# Approximate values from a learned model for possibly hypothetical materials

When SrAg2 (P6_3/mmc, No. 194) is calculated with ML-DFT-r2SCAN, the predicted energy band gap is 0.0 eV.
When AlSb8Te7Os8 (P21/m) (temperature: 300) is calculated with ML-DFT-r2SCAN, the lattice contribution to the thermal conductivity at 300 K (directional average, single isotope per element, r2SCAN + BTE) is 12 W m-1 K-1.